# Approximate values from a learned model for known or invented materials (not calculations)

When the In₀.₅₆₂₅Ga₀.₄₃₇₅As₀.₈₇₅P₀.₁₂₅/ZnTe heterojunction on ZnTe(001) is calculated with ML-HSE06+SOC (remark: this method failed a lab check), the VBO (In₀.₅₆₂₅Ga₀.₄₃₇₅As₀.₈₇₅P₀.₁₂₅ − ZnTe) is 0.2 eV.
When ZnSb2O6 (Fdd2) is calculated with ML-r²SCANh, the total (electronic + ionic) dielectric constant is 12.
When Y₅Sb₄P (I4/mmm) is calculated with ML-r²SCAN+rVV10, the ΔH_f is -1.4 eV/atom.
When the SrNi₂As₂(1 0 1) surface (I4/mmm) is calculated with ML-r2SCAN meta-GGA, the work function is 4.5 eV.
When a VCoSi contact to BP(001) is calculated with ML-r2SCAN meta-GGA, the interface energy is 2.0 J/m^2.
We ran ML-r²SCAN+rVV10 on the rutile-structured TiO₂(110)/K(110) interface (remark: this method failed a lab check) and found that its work of separation is 1.5 J/m^2.
When an AlCo/SiO₂ gate stack is calculated with ML-r2SCAN meta-GGA (remark: a learned potential made the glass; this method failed a lab check), the Φ_m,eff is 4.0 eV.
When the In₀.₁₈₇₅Al₀.₃₇₅Ga₀.₄₃₇₅As/InP heterojunction on GaAs(001) is calculated with ML-HSE06+SOC (remark: this method failed a lab check), the CBO (InP − In₀.₁₈₇₅Al₀.₃₇₅Ga₀.₄₃₇₅As) is -0.4 eV.